Ti<sub>2</sub>CoRhBi<sub>2</sub> [Pm] by ML-r2SCAN meta-GGA → electronic permittivity by r2SCAN 21.4
GaAs/Al<sub>0.3125</sub>In<sub>0.6875</sub>P heterojunction, strained to InP (001) by ML-HSE06 + SOC (remark: this method failed a lab check) → hole barrier from the first layer into the second 0.66 eV
MgIn<sub>2</sub>Se<sub>2</sub>S<sub>2</sub> [P-1], In vacancy, at the chemical potential limit most favorable to the defect by ML-r2SCAN+rVV10 with HSE06 band edges (remark: further charges may be stable) → formation energy with Fermi level in mid gap 2.31 eV
Fe<sub>7</sub>Ni<sub>2</sub>B amorphous alloy by ML-r2SCAN meta-GGA (remark: a learned potential made the glass; the modulus is about 15% above a fully relaxed glass's) → Young's modulus 148 GPa
Cu3Pt2O5 [P42/m] by ML-r2SCAN+U → hole mass 2.65 m_e
ScZr2Sb [Cmcm] by ML-DFT (PBEsol) → bulk modulus 93 GPa
ScPtZn<sub>2</sub> [P4/m] by ML-r2SCAN meta-GGA → predicted band gap 0.00 eV
(0001)-oriented NiMo<sub>4</sub>S<sub>8</sub> surface [P3m1] by ML-RPBE → adsorption energy of H by RPBE 0.11 eV
Ru(0001) on Mg-ended MgB2(0001) (aluminium diboride structure) by ML-r2SCAN+rVV10 (remark: this method failed a lab check) → work of separation 3.73 J/m²
calcium metatantalate (CaTa<sub>2</sub>O<sub>6</sub>) [P4/mmm] by ML-r2SCAN meta-GGA (remark: without LO-TO splitting) → highest zone-center phonon frequency 898 cm⁻¹
1L HfSe<sub>2</sub>/Pt(111) by ML-r2SCAN+rVV10 with HSE06 band edges (remark: this method failed a lab check) → electron barrier 0.49 eV
In0.0625Al0.9375P0.9375Sb0.0625/Si0.09375Ge0.90625 on Si0.75Ge0.25(001) by ML-HSE06 + SOC (remark: this method failed a lab check) → hole barrier from the first layer into the second -1.34 eV
(110)-oriented MoMnAu<sub>14</sub> surface [P4/mmm] by ML-r2SCAN meta-GGA → work function 4.99 eV
a-Y<sub>24.4</sub>Al<sub>15.6</sub>O<sub>60</sub> by ML-r2SCAN meta-GGA (remark: a learned potential made the glass) → static dielectric constant 14.8
Si<sub>2</sub>Ag<sub>7</sub>As<sub>3</sub>S<sub>8</sub> [P-1] by ML-r2SCAN meta-GGA → mean lattice thermal conductivity with one isotope of each element at 300 K by the Boltzmann equation in r2SCAN 0.38 W/(m K)
Cu2Mg [Pbcn], (110) surface by ML-r2SCAN meta-GGA → work function 3.83 eV
Mg9Zn3In4 [P21/c] by ML-r2SCAN meta-GGA → plasma frequency 5.04 eV
a-SiO<sub>2</sub>/(Ba,Sn)O<sub>x</sub>/a-HfO<sub>2</sub> (Ba:Sn = 75:25 in the interlayer) by ML-r2SCAN meta-GGA (remark: a learned potential made the glass; this method failed a lab check; the HfO2 is largely crystalline) → threshold shift -1.099 V
MgPtP [F-43m], (331) surface by ML-r2SCAN meta-GGA → surface energy 0.81 J/m²
a-ScSiB (atomic ratio Sc:Si:B = 13:67:20) by ML-r2SCAN meta-GGA (remark: a learned potential made the glass) → density 3.77 g/cm³
Ba8La2Ce2Ti4O9 [P4/mmm] by ML-r2SCAN meta-GGA → predicted band gap 0.00 eV
LaMg2Ag [Cmcm], (001) surface by ML-r2SCAN meta-GGA → surface energy 0.93 J/m²
Y<sub>2</sub>Ni<sub>2</sub>In<sub>3</sub> [C2/m] by ML-r2SCAN meta-GGA → shear modulus 41.7 GPa
V<sub>5</sub>Si<sub>3</sub> in contact with ZnO(000-1) by ML-r2SCAN meta-GGA → interface energy 0.17 J/m²